Estimated by a model fitted to DFT

zinc-blende gallium arsenide (F-43m), vacant As site complexed with antisite As on the Ga sublattice by estimated hybrid DFT (HSE06) → binding energy (positive if they attract) (Fermi level at mid-gap) 1.49 eV